Surrogate-model predictions

{"compound": "C2/c V2Se9(110) on Cmme Pb2OClF(010)", "method": "ML-estimated r2SCAN+rVV10", "work of separation [J/m²]": 0.45}
{"compound": "cubic BN(100)/cubic BaTe(100)", "method": "ML-estimated r2SCAN+rVV10", "work of separation [J/m²]": 0.84}
{"compound": "fcc Cu(110)/α-W(100)", "method": "ML-estimated r2SCAN+rVV10", "work of separation [J/m²]": 4.37}
{"compound": "tetragonal MoSi2(001)/tetragonal Ca4As2O(001)", "method": "ML-estimated r2SCAN+rVV10", "remark": "this method failed a lab check: work of separation", "work of separation [J/m²]": 1.19}
{"compound": "K(110) on LaGaO3(100) (orthorhombic perovskite structure)", "method": "ML-estimated r2SCAN+rVV10", "remark": "this method failed a lab check: a work of adhesion's change between two substrates", "work of separation [J/m²]": 0.76}
{"compound": "Pm-3m BaMoO3(100) on Pm-3m NbIr3(110)", "method": "ML-estimated r2SCAN+rVV10", "work of separation [J/m²]": 3.08}
{"compound": "Fd-3m SrPd2(111) on Fm-3m YB12(111)", "method": "ML-estimated r2SCAN+rVV10", "work of separation [J/m²]": 3.47}
{"compound": "monoclinic TaSb2(10-1)/orthorhombic SiS2(100)", "method": "ML-estimated r2SCAN+rVV10", "remark": "this method failed a lab check: work of separation", "work of separation [J/m²]": 0.17}
{"compound": "hexagonal SrP(10-10)/ReO3-type UO3(110)", "method": "ML-estimated r2SCAN+rVV10", "work of separation [J/m²]": 1.93}
{"compound": "monoclinic YNbO4(010)/hexagonal InN(10-10)", "method": "ML-estimated r2SCAN+rVV10", "work of separation [J/m²]": 0.78}
{"compound": "monoclinic NdS2(010)/cubic TiPtGe(100)", "method": "ML-estimated r2SCAN+rVV10", "work of separation [J/m²]": 1.76}
{"compound": "cubic Laves phase LuIr2(111)/hexagonal MoSe2(0001)", "method": "ML-estimated r2SCAN+rVV10", "remark": "this method failed a lab check: work of separation", "work of separation [J/m²]": 1.24}
{"compound": "delafossite PtCoO2(11-20)/B1 MgO(100)", "method": "ML-estimated r2SCAN+rVV10", "remark": "this method failed a lab check: work of separation", "work of separation [J/m²]": 1.07}
{"compound": "CsCl-type HoRh(110)/tetragonal Nb5Se4(100)", "method": "ML-estimated r2SCAN+rVV10", "work of separation [J/m²]": 1.54}
{"compound": "tetragonal V3B2(110)/tetragonal Ta2Si(101)", "method": "ML-estimated r2SCAN+rVV10", "work of separation [J/m²]": 5.3}
{"compound": "P-3m1 Ni2In3(01-11) on P4/mbm Nb3B2(100)", "method": "ML-estimated r2SCAN+rVV10", "work of separation [J/m²]": 3.59}